{"formula": "Ta8FeCo5Rh", "sg": "Cm, No. 8", "xc": "ML-DFT-PBEsol", "predicted electronic band gap [eV]": 0.00}
{"formula": "Ca2YMoO5N", "sg": "Cmc21", "xc": "ML-DFT-HSE06", "predicted electronic band gap [eV]": 4.37}
{"formula": "In0.75Al0.1875Ga0.0625As0.625Sb0.375–AlSb heterointerface on GaSb(001)", "xc": "ML-HSE06 + spin-orbit coupling", "remark": "this method failed a lab check", "valence band lineup (In0.75Al0.1875Ga0.0625As0.625Sb0.375 measured from AlSb) [eV]": 0.05}
{"formula": "HfSiO4 with a crystalline Hf3AlN4 metal gate", "xc": "ML-DFT-r2SCAN", "remark": "a learned potential made the glass", "work of adhesion Wad for rigid separation [J m-2]": 1.30}
{"formula": "TiZrOxNy glass (Ti:Zr = 93:7, O:N = 61:39)", "xc": "ML-r²SCAN+rVV10", "remark": "a learned potential made the glass", "formation energy relative to the pure elements [eV/atom]": -2.52}
{"formula": "Zr0.66Ti0.21Y0.13O1.935 glass", "xc": "ML-r²SCAN+rVV10", "remark": "a learned potential made the glass", "Young's modulus E [GPa]": 135}
{"formula": "BiSe2(001) slab", "sg": "C2/m, No. 12", "case": "from the bulk band edges", "xc": "ML-DFT-HSE06", "ionization potential [eV]": 5.14}
{"formula": "Fe5Ni12Pt3", "sg": "P2, No. 3", "xc": "ML-DFT-r2SCAN", "bulk elastic modulus [GPa]": 213}
{"formula": "glassy Fe78P6Si4Zr12", "xc": "ML-DFT-r2SCAN", "remark": "a learned potential made the glass", "mass per unit volume [g/cc]": 7.23}
{"formula": "cubic ZnS(110)/cubic Si(100) heterojunction", "xc": "ML-r²SCAN+rVV10 with HSE06 band edges", "valence band lineup (ZnS measured from Si) [eV]": -1.62}
{"formula": "Ca16Mg3Zn2Ag3", "sg": "P4/mcc, No. 124", "xc": "ML-DFT-r2SCAN", "remark": "without LO-TO splitting", "highest-frequency Γ mode without LO–TO splitting [cm-1]": 221}
{"formula": "La3Ir2Ga9(310) slab", "sg": "Immm, No. 71", "xc": "an ML model of the study of adsorption in HSE06+D4 (starting from r²SCAN's structures)", "HSE06-D4 Ead of O [eV]": -1.36}
{"formula": "Fm-3m BaF2(110) on P4mm BaTiO3(100)", "xc": "ML-r²SCAN+rVV10 with HSE06 band edges", "valence band lineup (BaF2 measured from BaTiO3) [eV]": -2.63}
{"formula": "CaAg on Si(110), with segregated Ti", "xc": "ML-r²SCAN with HSE06 band edges", "remark": "this method failed a lab check", "φBn [eV]": 0.45}
{"formula": "KxAg1−xNbO3 (x = 0.5)–CaZrO3 heterointerface on SrTiO3(001)", "xc": "an ML model of a dielectric-dependent hybrid + spin-orbit coupling", "remark": "this method failed a lab check", "valence band lineup (K0.5Ag0.5NbO3 measured from CaZrO3) [eV]": 0.85}
{"formula": "Rb2LuGaSi4O12", "sg": "C2/c, No. 15", "xc": "ML-DFT-r2SCAN", "average electron effective mass [m_0]": 0.48}
{"formula": "CuMn2S4", "sg": "Fd-3m", "case": "(210) surface", "xc": "ML-DFT-r2SCAN", "nitrogen adsorption energy calculated with the r²SCAN functional [eV]": 1.33}
{"formula": "HfNi12K3", "sg": "P4/mmm, No. 123", "xc": "ML-DFT-r2SCAN", "free-carrier plasma frequency [eV]": 2.54}
{"formula": "Ca3WO6", "sg": "R-3, No. 148", "case": "vanadium-for-tungsten substitution, growth conditions most conducive to defect formation", "xc": "ML-r²SCAN with HSE06 band edges", "remark": "further charges may be stable", "formation energy for EF in the middle of the band gap [eV]": 1.05}
{"formula": "NiV2O6(120) slab", "sg": "P21/c, No. 14", "xc": "ML-DFT-r2SCAN", "specific surface energy [J m-2]": 0.67}
{"formula": "SrCdS2", "sg": "P63mc, No. 186", "xc": "ML-DFT-HSE06", "predicted electronic band gap [eV]": 2.70}
{"formula": "BeSnAsP", "sg": "I212121", "case": "Mn on Sn's site", "xc": "ML-DFT-HSE06", "remark": "further charges may be stable", "(0/−1) CTL above the VBM [eV]": 0.20}
{"formula": "orthorhombic Ag5SbS4(010)/cubic InAs(111)A heterojunction", "xc": "ML-r²SCAN+rVV10 with HSE06 band edges", "valence band lineup (Ag5SbS4 measured from InAs) [eV]": -0.33}
{"formula": "Co2S3", "sg": "Pbcn, No. 60", "case": "V(Co) migration, ion charge: 3, path: the easiest", "xc": "ML-HSE06 on a learned potential's paths", "E_mig [eV]": 2.25}